Estimates from a network trained on simulations for known or invented materials (not simulated directly)

Ti3Ni electrode on a-Al2O3 by ML-DFT-r2SCAN (remark: a learned potential made the glass; this method failed a lab check) → effective workfunction Φ_eff 3.73 eV
BeSeO3·Sr2O (space group P212121) by ML-DFT-r2SCAN → high-frequency dielectric constant ε_∞ 3.36
RhGa6Ag2H9 (space group P-31m) by ML-DFT-r2SCAN → B_0 59 GPa
tellurium dioxide (100)/Pt3Sn (111) interface by ML-r2SCAN+rVV10 (remark: this method failed a lab check) → work of separation (WoS) 0.66 J/m2